the tetragonal Ga2Te5 (100)/cubic Si (110) heterojunction, coincidence cell 3 was studied in ML-r2SCAN+rVV10 with HSE06 band edges, where its valence offset (film less substrate) equals -0.21 eV.